Estimates, from a fitted model

# ML-estimated fundamental gap [electron-volts]; ML-estimated Debye characteristic temperature [K]; ML-estimated highest Γ-point phonon frequency [cm⁻¹]; ML-estimated modulus of compression [GPa]; ML-estimated volume per atom [Å³/atom]
Fe2CdS4 is 0.87 259 379 49 21
BaCu2TeO4 is 2.53 247 691 53 17.1
Mg6As7 is 1.27 318 311 53 22
K0.11H0.15Fe0.1Mn0.9O2.05 is 1.28 456 1042 100 11.2
NdGdS3 is 2.14 281 329 80 23
In0.3Al0.7PS4 is 3.18 243 621 20 24
Cs3Re1.4Ru0.6Cl10O is 1.22 131 603 12 30
Cu1.9Ni0.1O is 2.39 194 624 120 12.7
RbTm0.6Sm0.4Se2 is 2.92 215 186 39 30
Mn0.85Mg0.15GeN2 is 2.78 543 815 160 12.1
SrAg2SnSe4 is 1.23 164 236 37 27
ClNSi is 6.23 410 1026 36 17.7
LiNb0.11Sb0.89O3 is 4.07 547 804 110 10.8
Sn0.95Si0.05O2 is 3.91 559 830 210 11.7
Zn0.73Cd0.27O is 2.64 360 564 130 13.0
Rb2(N3)Cl is 5.48 195 1658 18 23